V3Ge in Pm-3n, V migration by the vacancy mechanism, path: the easiest by ML-r2SCAN on a learned potential's paths => migration energy 0.60 eV
triclinic CsRb2Ge3As3SeS2 in P1 by ML-r2SCAN+rVV10 (remark: without LO-TO splitting) => ω_max(Γ) 394 cm-1
junction between Al0.5625Ga0.4375Sb and In0.125Al0.375Ga0.5Sb (substrate: GaSb(001)) by ML-HSE06 with spin–orbit coupling (remark: this method failed a lab check) => hole barrier from Al0.5625Ga0.4375Sb into In0.125Al0.375Ga0.5Sb -0.13 eV
amorphous As42Si13In45 by ML-r2SCAN with HSE06's shift (remark: a learned potential made the glass; this method failed a lab check) => predicted Tauc gap energy ET 0.78 eV
triclinic CrVO3 in P1, calculated at 300 K by ML-r2SCAN+U => κL (isotopically pure) 23.8 W/m-K
rock-salt MgO(100) contacted by cubic TmAu(100) by ML-r2SCAN+rVV10 with HSE06 band edges (remark: this method failed a lab check; 4f levels left out) => Schottky barrier Φn 2.04 eV
orthorhombic ZrO2 (zirconium oxide) in Pbca, Pt-for-Zr substitution by ML-r2SCAN with HSE06 band edges (remark: further charges may be stable) => (0/−1) defect level above the top of the valence band 2.83 eV
Se-Sb glass (35 at.% Sb, balance Se) by ML-r2SCAN+D3 (remark: a learned potential made the glass) => predicted gap without tail states 1.17 eV
Te-Ga-Sb glass (22 at.% Ga and 16 at.% Sb, balance Te) by ML-r2SCAN with HSE06's shift (remark: a learned potential made the glass; this method failed a lab check) => predicted Tauc gap energy ET 0.80 eV
orthorhombic YMgSi2 in Cmce by ML-r2SCAN meta-GGA => plasma frequency ωp 3.38 eV
monoclinic Sr16Se15Te in Cm by ML-r2SCAN+D4 => predicted band gap 2.57 eV
lanthanum aluminum silicon oxide glass (La0.45Al0.29Si0.26O1.63) by ML-r2SCAN+rVV10 (remark: a learned potential made the glass) => Young's modulus E 85 GPa
(110) cubic AsP surface in P213 by ML-RPBE => ΔE_C (RPBE) 3.70 eV
junction between KTaO3 and SrSn0.5Ti0.5O3 (substrate: BiScO3(001)) by an ML model of a dielectric-dependent hybrid with spin–orbit coupling (remark: this method failed a lab check) => hole barrier from KTaO3 into SrSn0.5Ti0.5O3 0.20 eV
(001) triclinic Na2ReCl6 surface in P1, from the bulk band edges by ML-r2SCAN+rVV10 => ionization potential (IP) 6.69 eV
Mn12V15Cr3Co2Ir8 in P4/mmm, Cr and Mn on each other's sites, charge: 0 by ML-r2SCAN meta-GGA => defect formation energy E_form of a closely spaced antisite pair -0.25 eV
(001) orthorhombic TbCd3 surface in Cmcm by ML-r2SCAN meta-GGA => E_vac − EF 3.86 eV
cubic BaSrAuSb in F-43m by ML-r2SCAN+rVV10 => rigidity modulus 20.9 GPa
orthorhombic Pt2SnGe in Pmmn by ML-r2SCAN meta-GGA => plasma frequency ωp 6.35 eV
orthorhombic RbK2NaMg6Sn2O12 in Cmcm by ML-HSE06 hybrid DFT => predicted band gap 4.70 eV
crystalline NbAlC2 on amorphous HfO2 by ML-r2SCAN meta-GGA (remark: a learned potential made the glass; this method failed a lab check) => metal gate effective work function 3.66 eV
hexagonal Sc21V24C7N2 in P6mm by ML-r2SCAN meta-GGA => bulk modulus B0 115 GPa
cubic InP(110) grown on tetragonal CdZnTe2(100) [zincblende (110)] by ML-r2SCAN+rVV10 (remark: this method failed a lab check) => work of separation (WoS) 0.82 J m-2
P-3m1 Sb2Te(0001) on P-3m1 Ba5Ta4O15(0001) by ML-r2SCAN+rVV10 with HSE06 band edges (remark: this method failed a lab check) => Schottky barrier Φn 2.43 eV
ZrO2–Sb3W interface by ML-r2SCAN meta-GGA (remark: a learned potential made the glass; this method failed a lab check) => metal gate effective work function 4.64 eV
Pnma PtSi(100) on C2/m BaBi2O4(100) by ML-r2SCAN+rVV10 with HSE06 band edges (remark: this method failed a lab check) => Schottky barrier Φn 0.82 eV
Ga0.7Dy0.3O1.09N0.27/GaN interface by ML-r2SCAN with hybrid band edges (remark: a learned potential made the glass; this method failed a lab check; 4f levels left out) => conduction band offset (CBO, Ga0.7Dy0.3O1.09N0.27 relative to GaN) 0.57 eV
hexagonal LaSiC6 in P6/mmm, C–La antisite pair, charge: 0 by ML-r2SCAN meta-GGA => defect formation energy E_form of a closely spaced antisite pair 9.03 eV
K2Tl4O3 in I4/mmm by ML-GW (G0W0@r2SCAN) => predicted band gap 1.57 eV
junction between β-Al1.5Ga0.5O3 and β-Ga2O3 (substrate: β-In0.5Ga1.5O3(001)) by an ML model of a dielectric-dependent hybrid with spin–orbit coupling (remark: this method failed a lab check) => hole barrier from β-Al1.5Ga0.5O3 into β-Ga2O3 -0.25 eV
monoclinic Ca8In4Fe3BO20 in C2/c by ML-HSE06, on the structure from r2SCAN+U => high-frequency dielectric constant ε∞ 3.82
Sr3In(BO3)3 in Pmc21 by ML-r2SCAN meta-GGA => isotopically pure average lattice thermal conductivity at 300 K (r2SCAN, BTE) 1.79 W/m-K